Estimates, from a fitted model

Columns: ML-estimated linear thermal expansion coefficient [10⁻⁶ K⁻¹]; ML-estimated Debye temperature θ_D [K]; ML-estimated highest zone-center phonon frequency [cm⁻¹]; ML-estimated atomic volume Ω [Å³ per atom]; ML-estimated incompressibility [GPa]
Rb0.95Na0.05I [Fm-3m]: 42 109 94 48.6 11
Gd2Ta3Pt4: 8 235 220 18.66 180
NiAl3 [#204]: 14 532 400 14.58 110
Mg4Sb4H5ClO16: 12 474 2100 10.97 90
InHfTiN: 9 386 530 15.35 170
TePt0.97S: 11 222 300 21.1 58
Zr0.92Nb0.08B1.99: 6.3 896 800 10.19 240
Y2Cr4O15: 10 329 1000 15.15 40
Ga2BeO4: 7.6 670 870 9.24 210
Y2Sr3B6O15: 10 495 1400 11.82 100
DyFSe: 11 277 340 20.6 74
AgP: 15 235 400 19.16 65
Ga4SrSe7: 11 226 290 25.4 40
TlTeCl5 [Pnma]: 33 138 310 30.1 14
Nb2TiBN2: 7.0 689 700 10.69 290
Mo0.8V0.2: 6.1 445 280 15.11 240
RuVNa4O6 [#12]: 17 401 770 12.23 70
Pt2Mg: 11 268 260 15.86 170
Ge3O4: 12 375 780 13.84 57
Ta2Hg2O7: 7.8 317 870 13.06 170
Sn2V2BaO8: 7.8 393 820 13.34 110
GaZn2KO4: 10 391 710 13.63 100
ZrSiPd: 9 440 370 16.25 170
Re2Sc4Cs2Ge3S17: 12 247 470 24.1 35
SnSc4O8: 7.7 608 730 11.79 180
SiPt5B2: 10 240 660 12.86 250
Ta3VS5.97Se0.03: 10 345 430 17.43 110
Mg3(BiO3)2: 11 361 670 13.30 90
Fe23Si6 [Fm-3m]: 12 469 330 11.37 160
Cd0.9Mg0.1: 30 181 170 21.3 48
Cr0.54Zr0.46N0.73: 9 560 610 11.25 210
Pb2SmNdSe2O3: 14 226 480 20.7 68